These calculated values have been blurred a little, so none is exact

Within approximate HSE06, the La_Zr-Ta_Hf pair in HfZrO4 in Pc (an ordered alloy) is found to have a stabilization energy of the pair in La_Zr(-1) + Ta_Hf(+1) → La_Zr–Ta_Hf(0) of 0.42 eV.

Within approximate HSE06, a H interstitial beside a V_Y vacancy in cubic Y2O3 (remark: the host may rearrange around v_Y–H_i(+1)) is found to have a binding energy (positive if they attract) (v_Y(0) + H_i(+1) → v_Y–H_i(+1)) of 1.38 eV.

Within approximate HSE06, a complex of one Al atom in place of a host In atom and Si on the In sublattice at nearest-neighbour separation in bixbyite In2O3 in Ia-3 is found to have a binding energy, neutral complex from neutral partners of -0.04 eV.

Within approximate HSE06, the first-neighbour pair formed by a vacant O site and a single Hf vacancy in polar orthorhombic HfO2 (remark: v_Hf–v_O(-4) may not be converged; v_Hf(-4) may not be converged; v_Hf can rearrange into a lower defect) is found to have a reaction energy gain for v_Hf(-4) + v_O(0) → v_Hf–v_O(-4) of 0.38 eV.